Machine-learning estimates, not calculations

| Crystal | Functional | Remark | Result |
|---|---|---|---|
| TaRu(110) (P4/mmm) grown on RbPrSe₂(0001) (R3̄m) | ML-r2SCAN+rVV10 | this method failed a lab check: work of separation | ideal work of separation (W_sep) 0.4 J m-2 |
| I41/amd WB(112) on Fm-3m Li2S(110) | ML-r2SCAN+rVV10 | this method failed a lab check: work of separation | ideal work of separation (W_sep) 1.2 J m-2 |
| Mg(0001) (P6₃/mmc) grown on NbB₂(0001) (P6/mmm) | ML-r2SCAN+rVV10 | - | ideal work of separation (W_sep) 3.4 J m-2 |
| Pd(001) on BeO(10−10) (wurtzite structure) | ML-r2SCAN+rVV10 | this method failed a lab check: a work of adhesion's change between two substrates | separation work 0.9 J m-2 |
| Co₂FeAl(111) (Fm3̄m) grown on LuIr₂(111) (Fd3̄m) | ML-r2SCAN+rVV10 | - | ideal work of separation (W_sep) 4.2 J m-2 |
| Nb₃Te(111) (Pm3̄n) grown on LiGa(111) (Fd3̄m) | ML-r2SCAN+rVV10 | - | ideal work of separation (W_sep) 2.5 J m-2 |
| Pd(111) (Fm3̄m) grown on CaAgAs(101̄0) (P6̄2m) | ML-r2SCAN+rVV10 | this method failed a lab check: work of separation | ideal work of separation (W_sep) 2.8 J m-2 |
| Al₂O₃(011̄2) (R3̄c) grown on Ge₂ON₂(010) (Cmc2₁) | ML-r2SCAN+rVV10 | - | ideal work of separation (W_sep) 2.2 J m-2 |
| Nb₃Se₄(101̄0) (P6₃/m) grown on PrH₂(111) (Fm3̄m) | ML-r2SCAN+rVV10 | - | ideal work of separation (W_sep) 1.4 J m-2 |
| Ca₄P₂O(001) (I4/mmm) grown on ZrCoBi(100) (F4̄3m) | ML-r2SCAN+rVV10 | - | ideal work of separation (W_sep) 1.7 J m-2 |
| I-43m Pd16S7(110) on Fm-3m Na2S(110) | ML-r2SCAN+rVV10 | this method failed a lab check: work of separation | ideal work of separation (W_sep) 1.2 J m-2 |
| SrGa₂Te₄(010) (Cccm) grown on MgF₂(110) (P4₂/mnm) | ML-r2SCAN+rVV10 | - | ideal work of separation (W_sep) 0.4 J m-2 |
| P21/c Pt5Se4(001) on Fm-3m Ag(110) | ML-r2SCAN+rVV10 | - | ideal work of separation (W_sep) 1.5 J m-2 |
| TiSi₂(010) (Fddd) grown on Ta₂AlC(0001) (P6₃/mmc) | ML-r2SCAN+rVV10 | - | ideal work of separation (W_sep) 4.4 J m-2 |
| Mo(110) on a LaGaO₃(120) substrate | ML-r2SCAN+rVV10 | this method failed a lab check: a work of adhesion's change between two substrates | separation work 1.9 J m-2 |
| TiO₂(112) (I4₁/amd) grown on ZnAl₂Se₄(100) (I4̄) | ML-r2SCAN+rVV10 | - | ideal work of separation (W_sep) 0.7 J m-2 |
| HfO₂(001) (P4₂/nmc) grown on ZnS(100) (F4̄3m) | ML-r2SCAN+rVV10 | - | ideal work of separation (W_sep) 0.4 J m-2 |
| CuS(0001) (P6₃/mmc) grown on CsPbF₃(110) (Pm3̄m) | ML-r2SCAN+rVV10 | this method failed a lab check: work of separation | ideal work of separation (W_sep) 0.4 J m-2 |
| CoPt(100) (P4/mmm) grown on AgScSe₂(101̄2) (P3̄m1) | ML-r2SCAN+rVV10 | this method failed a lab check: work of separation | ideal work of separation (W_sep) 2.2 J m-2 |
| Ta₂C(011̄1) (P3̄m1) grown on ScVO₄(110) (I4₁/amd) | ML-r2SCAN+rVV10 | this method failed a lab check: work of separation | ideal work of separation (W_sep) 1.9 J m-2 |
| P63/mmc Lu(10-11) on Im-3m Nb(100) | ML-r2SCAN+rVV10 | - | ideal work of separation (W_sep) 3.6 J m-2 |
| ZrO₂(100) (P4₂/nmc) grown on Sr₃SiO₅(100) (P4/ncc) | ML-r2SCAN+rVV10 | - | ideal work of separation (W_sep) 1.7 J m-2 |
| P-3m1 TiSe2(0001) on Im-3m Ta(100) | ML-r2SCAN+rVV10 | - | ideal work of separation (W_sep) 2.4 J m-2 |
| CuAlTe₂(110) (I4̄2d) grown on AgInSe₂(110) (I4̄2d) | ML-r2SCAN+rVV10 | - | ideal work of separation (W_sep) 1 J m-2 |
| Fd-3m Bi2Ir2O7(100) on C2/c YNbO4(010) | ML-r2SCAN+rVV10 | this method failed a lab check: work of separation | ideal work of separation (W_sep) 0.9 J m-2 |
| Ni₃Se₂(101̄1) (R32) grown on TiO₂(100) (P4₂/mnm) | ML-r2SCAN+rVV10 | this method failed a lab check: work of separation | ideal work of separation (W_sep) 0.5 J m-2 |
| R-3 Mo3Te4(10-11) on P21/c TaON(100) | ML-r2SCAN+rVV10 | this method failed a lab check: work of separation | ideal work of separation (W_sep) 0.7 J m-2 |
| PtSi(100) (Pnma) grown on TmTl(111) (Pm3̄m) | ML-r2SCAN+rVV10 | - | ideal work of separation (W_sep) 2.9 J m-2 |
| VTc(110) (Pm3̄m) grown on TiO₂(110) (P4₂/mnm) | ML-r2SCAN+rVV10 | this method failed a lab check: work of separation | ideal work of separation (W_sep) 2.2 J m-2 |
| Fm-3m PtSn2(111) on P63/mmc Tc(0001) | ML-r2SCAN+rVV10 | - | ideal work of separation (W_sep) 2.8 J m-2 |
| YSi(111) (Cmcm) grown on Ge(111) (Fd3̄m) | ML-r2SCAN+rVV10 | this method failed a lab check: work of separation | ideal work of separation (W_sep) 2 J m-2 |
| In(110) (I4/mmm) grown on V₃B₂(100) (P4/mbm) | ML-r2SCAN+rVV10 | - | ideal work of separation (W_sep) 2.8 J m-2 |